{"compound": "K5OBrCl2", "space_group": "#71", "method": "ML-r2SCAN+rVV10", "elastic constant (C11) [GPa]": 39}
{"compound": "SrMg2Zn2", "space_group": "P4/mbm", "method": "ML-r²SCAN", "elastic constant (C11) [GPa]": 62}
{"compound": "Ba2AgAuO4", "space_group": "#12", "method": "ML-r²SCAN", "elastic constant (C11) [GPa]": 125}
{"compound": "LaSn2Ga2", "space_group": "#129", "method": "ML-r²SCAN", "elastic constant (C11) [GPa]": 73}
{"compound": "Hf4Ni2TeSe", "space_group": "#12", "method": "ML-r²SCAN", "elastic constant (C11) [GPa]": 189}
{"compound": "Ag2MgGeTe4", "space_group": "I-42m", "method": "ML-r2SCAN+rVV10", "elastic constant (C11) [GPa]": 54}
{"compound": "AlWRhO6", "space_group": "#10", "method": "ML-r²SCAN", "elastic constant (C11) [GPa]": 345}
{"compound": "PInTe", "space_group": "#6", "method": "ML-r2SCAN+rVV10", "elastic constant (C11) [GPa]": 56}
{"compound": "C4H8N2O6Pd", "space_group": "#15", "method": "ML-r2SCAN+rVV10", "elastic constant (C11) [GPa]": 31}
{"compound": "Ni13Cu2", "space_group": "P-1", "method": "ML-r²SCAN", "elastic constant (C11) [GPa]": 353}
{"compound": "Ti6AlMo2", "space_group": "P-3m1", "method": "ML-r²SCAN", "elastic constant (C11) [GPa]": 213}
{"compound": "SrCuIn5", "space_group": "#160", "method": "ML-r²SCAN", "elastic constant (C11) [GPa]": 67}
{"compound": "YScWO6", "space_group": "P-31c", "method": "ML-r²SCAN", "elastic constant (C11) [GPa]": 301}
{"compound": "Cu4Sn2S5", "space_group": "#166", "method": "ML-r²SCAN", "elastic constant (C11) [GPa]": 103}
{"compound": "CaBa2CP", "space_group": "#63", "method": "ML-r²SCAN", "elastic constant (C11) [GPa]": 60}
{"compound": "MgZr2Ni", "space_group": "#123", "method": "ML-r²SCAN", "elastic constant (C11) [GPa]": 147}